Surrogate-model predictions

| Crystal | Functional | Remark | Result |
|---|---|---|---|
| PtTe2 (0001) (P-3m1) with a CoGa (111) (Pm-3m) overlayer | surrogate r2SCAN+rVV10 | - | interface separation energy 2.2 J/m² |
| Pb (001) on top of fluorite-structured NiSi2 (110) | surrogate r2SCAN+rVV10 | this method has passed no lab check, and failed one on pairs that react | work of interfacial separation per unit area 1.1 J/m² |
| Tl (0001) on top of Si3N4 (10−10) (β-silicon nitride type) | surrogate r2SCAN+rVV10 | this method failed its lab check | work of interfacial separation per unit area 0.8 J/m² |
| LaCuO2 (01-12) (R-3m) with a VP (10-10) (P63/mmc) overlayer | surrogate r2SCAN+rVV10 | this method failed a lab check: work of separation | interface separation energy 1.2 J/m² |
| Nb6C5 (110) (C2/m) with a Co (100) (Fm-3m) overlayer | surrogate r2SCAN+rVV10 | - | interface separation energy 3.7 J/m² |
| TaC (100) (Fm-3m) with a Cu (110) (Fm-3m) overlayer | surrogate r2SCAN+rVV10 | - | interface separation energy 2.2 J/m² |
| Ca (111) on top of MnP-structured NiSi (011) | surrogate r2SCAN+rVV10 | this method has passed no lab check, and failed one on pairs that react | work of interfacial separation per unit area 2.7 J/m² |
| Fe3Al (111) (Fm-3m) with a Cr2AlC (0001) (P63/mmc) overlayer | surrogate r2SCAN+rVV10 | - | interface separation energy 4.9 J/m² |
| NbSe3 (10-1) (P21/m) with a PtTe2 (0001) (P-3m1) overlayer | surrogate r2SCAN+rVV10 | - | interface separation energy 0.3 J/m² |
| Fm-3m LaS(100) on P-3m1 MgBe2N2(10-11) | surrogate r2SCAN+rVV10 | this method failed a lab check: work of separation | interface separation energy 0.5 J/m² |
| SiC (110) (F-43m) with a BaSrTi2O6 (100) (I4mm) [perovskite (110)] overlayer | surrogate r2SCAN+rVV10 | - | interface separation energy 3.1 J/m² |
| Cr (111) (Im-3m) with a PtSn (10-10) (P63/mmc) overlayer | surrogate r2SCAN+rVV10 | - | interface separation energy 3.3 J/m² |
| Pmmn Cu3Sn(021) on P63/mmc Zr(0001) | surrogate r2SCAN+rVV10 | - | interface separation energy 3.2 J/m² |
| CaBr2 (010) (Pnnm) with a MgB2 (10-10) (P6/mmm) overlayer | surrogate r2SCAN+rVV10 | this method failed a lab check: work of separation | interface separation energy 0.6 J/m² |
| Ra (110) (Im-3m) with a V3S (110) (I-42m) overlayer | surrogate r2SCAN+rVV10 | - | interface separation energy 1.4 J/m² |
| LaCuO2 (01-12) (R-3m) with a NiB (010) (Cmcm) overlayer | surrogate r2SCAN+rVV10 | this method failed a lab check: work of separation | interface separation energy 1.2 J/m² |
| NiSi (111) (Pnma) with a ZrTe (10-11) (P-6m2) overlayer | surrogate r2SCAN+rVV10 | - | interface separation energy 2.8 J/m² |
| ScRh3 (111) (Pm-3m) with an YCu5 (10-10) (P6/mmm) overlayer | surrogate r2SCAN+rVV10 | - | interface separation energy 3.5 J/m² |
| NdHg (110) (Pm-3m) with a CoGa (110) (Pm-3m) overlayer | surrogate r2SCAN+rVV10 | - | interface separation energy 2.4 J/m² |
| P63/mmc Hf3Al3C5(0001) on F-43m ZnTe(111)B | surrogate r2SCAN+rVV10 | this method failed a lab check: work of separation | interface separation energy 1.3 J/m² |
| Ag2O (100) (Pn-3m) with a Ta3I7 (001) (Cmce) overlayer | surrogate r2SCAN+rVV10 | - | interface separation energy 0.5 J/m² |
| I41/amd Sn(100) on Fm-3m Li3Sb(110) | surrogate r2SCAN+rVV10 | this method failed a lab check: work of separation | interface separation energy 0.8 J/m² |
| Rh (001) on top of ζ-Fe2N-structured Mo2C (101) | surrogate r2SCAN+rVV10 | this method has passed no lab check, and failed one on pairs that react | work of interfacial separation per unit area 4.8 J/m² |
| MoTe2 (0001) (P63/mmc) with a LaCu2 (10-10) (P6/mmm) overlayer | surrogate r2SCAN+rVV10 | this method failed a lab check: work of separation | interface separation energy 1 J/m² |
| VIr3 (111) (Pm-3m) with a ScPt3 (111) (Pm-3m) overlayer | surrogate r2SCAN+rVV10 | - | interface separation energy 5.2 J/m² |
| K3Sb (0001) (P63/mmc) with a NdB6 (111) (Pm-3m) overlayer | surrogate r2SCAN+rVV10 | this method failed a lab check: work of separation | interface separation energy 0.8 J/m² |
| Bi4Se3 (0001) (R-3m) with a Mo2N (001) (I41/amd) overlayer | surrogate r2SCAN+rVV10 | - | interface separation energy 1.5 J/m² |
| Ga (010) on top of fluorite-structured CaF2 (111) | surrogate r2SCAN+rVV10 | this method failed a lab check: a work of adhesion's change between two substrates | work of interfacial separation per unit area 0.3 J/m² |
| TlInSe2 (211) (I4/mcm) with a NiSb (10-10) (P63/mmc) overlayer | surrogate r2SCAN+rVV10 | this method failed a lab check: work of separation | interface separation energy 0.6 J/m² |
| P4/mmm FeNi(101) on F-43m InP(110) | surrogate r2SCAN+rVV10 | this method failed a lab check: work of separation | interface separation energy 2.1 J/m² |
| I-42d CuGaS2(101) on Fm-3m HgF2(110) | surrogate r2SCAN+rVV10 | - | interface separation energy 1.2 J/m² |
| NiGe (011) (Pnma) with a Mo (110) (Im-3m) overlayer | surrogate r2SCAN+rVV10 | - | interface separation energy 3.4 J/m² |